Machine-learning estimates for possibly hypothetical materials (not simulated directly):

Crystal, Symmetry, Theory, SOC-corrected cohesive energy [eV/atom]
BiAuSrSe3, Pnma, ML-DFT-r2SCAN, 3.28